Estimated by a model fitted to DFT

ZnS (F-43m), +1 state of Li interstitial, zinc-blende
functional: ML-HSE06
activation energy for migration: 0.57 eV

Y2O3, K substituting Y and migrating via a Y vacancy [-5], bixbyite
functional: ML-predicted r2SCAN
migration barrier: 2.53 eV